crystal, space group, theory, α_e
Ca₂Si₅N₈, "Cc, monoclinic", ML-r²SCAN, 1.7
SbTeI, Pnma, ML-r²SCAN+rVV10 and r²SCAN, 1.3
BaCa₄MgBeTe₇, "P-1, triclinic", ML-r²SCAN+rVV10 and r²SCAN, 1.5
Sr₂Fe₂W₂O₁₁, "P1, triclinic", ML-r²SCAN, 6